| Compound | Theory | Remark | Form. energy [eV atom⁻¹] |
|---|---|---|---|
| melt-quenched amorphous Ge9Al19Ga6S66 | ML-r²SCAN+D3 | a learned potential made the glass | -0.72 |
| melt-quenched amorphous 84Ga2O3-16La2O3 (mol%) | ML-r²SCAN | a learned potential made the glass | -2.48 |
| melt-quenched amorphous 66.3SrO-26.7SiO2-7Sc2O3 (mol%) | ML-r²SCAN | a learned potential made the glass | -3.21 |
| melt-quenched amorphous As22Ge18Ga15Se45 | ML-r²SCAN+D3 | a learned potential made the glass | -0.23 |